Estimates from a network trained on simulations for possibly hypothetical materials (not calculations).

Calculations on ordered Zr0.5Ti0.5Co3 (110) (Fm-3m) with ML-RPBE yield a ΔE_ads(CH3) at the RPBE level of 0.24 eV.

With ML-r2SCAN+rVV10, we obtain for Be3Se2Cl2 (I213) (at 300 kelvin) a κL (isotopically pure) of 2.91 W/m-K.

With ML-r2SCAN+rVV10 with HSE06 band edges, we obtain for Im-3m Ta(110) on F-43m YNiSb(100) (remark: this method failed a lab check) an electron barrier height of 0.16 eV.

Calculations on a vacant S site (VS) in FrSH (Pnma) (at the defect's most favorable μ limit) with ML-r2SCAN with HSE06 band edges (remark: further charges may be stable) yield a ΔHf (EF = E_VBM + Eg/2) of 0.92 eV.

Calculations on SrCo on top of a-SiO2 with ML-r²SCAN (remark: a learned potential made the glass; this method failed a lab check) yield a metal gate effective work function of 2.85 eV.

Calculations on the (110) surface plane of CaPd5Sc2 intermetallic (I4/mmm) with ML-r²SCAN yield a workfunction of 3.62 eV.

With ML-r2SCAN+rVV10 with HSE06 band edges, we obtain for La vacancy in La2Fe2S5 (Cmc21) (in the growth that favours it most) (remark: further charges may be stable) a ΔHf (EF = E_VBM + Eg/2) of 0.87 eV.

Calculations on amorphous Zr49Si38Co13 oxide with ML-r2SCAN+rVV10 (remark: a learned potential made the glass) yield a Young's modulus (Y) of 97 GPa.